crystal	space group	functional	remark	predicted bandgap energy [eV]
triclinic Na6MgAl4CrO12	#2	ML-HSE	-	3.3
Zn2AsN	P63/mmc	ML-HSE	-	0.0
monoclinic Ca2RuCo2Si3O13	#11	ML-HSE	-	2.0
rhombohedral Ba4Ca9Cd4O17	#167	ML-HSE	-	3.7
trigonal rubidium tungstate (Rb2WO4)	#164	ML-GW (G0W0@r2SCAN)	-	7.6
CsCu2TaSe4	Ama2	ML-DD-r2SCANH with spin-orbit coupling	-	3.1
AlTiNbO6	P-31c	ML-HSE	-	3.9
monoclinic NaSi2P3	#9	ML-HSE	-	1.5
tetragonal Ca4GeTe2	#122	ML-HSE	-	1.6
rhombohedral As6IrO12	#148	ML-HSE	-	1.0
monoclinic Fr3RbPt2BiSb3	#6	ML-G0W0 with spin-orbit coupling	-	1.2
monoclinic ZnSnSbAs	#9	ML-HSE	-	0.5
Ba6AlI6N3	Pnnm	ML-HSE	-	2.9
triclinic Tl2H13NO12S2Pu	#2	ML-HSE	-	3.6
triclinic Cu3Sn2O5	#1	ML-HSE	-	0.6
rhombohedral LiLaSe2	#166	ML-HSE	-	2.5
orthorhombic Ho2SnSe5	#55	ML-HSE	4f levels left out	0.3
MgGaGeN3	P21	ML-HSE	-	3.8
Y6MgSi2Se14	P3	ML-G0W0 with spin-orbit coupling	-	2.9
triclinic C30H24O4P2	#2	ML-HSE06+D3	-	3.8
monoclinic K3RbAg3N6O21	#4	ML-HSE	-	1.4
trigonal LiTlSnF6	#163	ML-HSE	-	5.5
orthorhombic K2CaBr4	#55	ML-HSE	-	5.5
Ga3Am(CO3)4	C2	ML-HSE	-	3.0